formula	space group	functional	reflectance (450 nm) [%]
hexagonal Sc2RhAl3	P6_3/mmc	ML-DFT (r2SCAN)	48.4
TiNb2In3Ir3Rh3	Immm	ML-DFT (r2SCAN)	55.9
cubic YPt4P	F-43m	ML-DFT (r2SCAN)	55.4
RhCu4As	F-43m	ML-DFT (r2SCAN)	56.5
orthorhombic MgPdSe	Pnma	ML-DFT (r2SCAN)	35.8
hexagonal Sc4RuCu2In	P-6	ML-DFT (r2SCAN)	45.6
hexagonal Ba2CuAuP2	P-6m2	ML-DFT (r2SCAN)	39.1
orthorhombic Nb2PtRh	Pmmm	ML-DFT (r2SCAN)	59.8
orthorhombic VPdAu	Pmmn	ML-DFT (r2SCAN)	56.9
rhombohedral HfPtSn6	R-3m	ML-DFT (r2SCAN)	65.0
Ca8La7Ag2Pt8Au2	Pmn21	ML-DFT (r2SCAN)	36.0
monoclinic Sr3Pt3Mg8	C2/m	ML-DFT (r2SCAN)	57.0